Estimates, from a fitted model

# ML-estimated formation enthalpy per atom [eV/at.]; ML-estimated characteristic Debye temperature [K]; ML-estimated Young's modulus [GPa]
FeGeTaO6: -2.33, 496, 210
Zn9Be3Li2TeS12: -1.07, 359, 84
OsSrF6: -2.73, 275, 57
PtCO3: -0.96, 304, 78
Si2O: -1.06, 527, 109
Ge2Co: -0.14, 397, 176
CoS4SnTl2: -0.48, 180, 35.3
Ir3Ho5: -0.80, 190, 85
DyClS: -2.47, 227, 54
W2Gd2O7: -2.87, 408, 198
InH3Cl2O10: -0.57, 268, 28.8
trigonal BeAl2H8 [P-3m1, no. 164]: -0.03, 454, 28.5
BeAs2: -0.25, 417, 121
TiPb3O5: -1.88, 210, 53
ZrCoO3: -2.74, 516, 199
TbIn4Mn [Cmcm]: -0.33, 227, 93